Estimated by a model fitted to DFT

Formula & Functional & Remark & Work of separation [J/m²] \\
\hline
Fm-3m GdSb(100) on P-421m BaS3(001) & surrogate r2SCAN+rVV10 & this method failed a lab check: work of separation & 1.1 \\
orthorhombic Ir$_{3}$Si$_{4}$ (100) grown on monoclinic Ti$_{8}$Se$_{3}$ (001) & surrogate r2SCAN+rVV10 & - & 3.2 \\
perovskite Ti$_{3}$AlC (110) grown on bcc V (110) & surrogate r2SCAN+rVV10 & - & 4.5 \\
fcc Cu (111) grown on rock-salt TbAs (100) & surrogate r2SCAN+rVV10 & - & 1.8 \\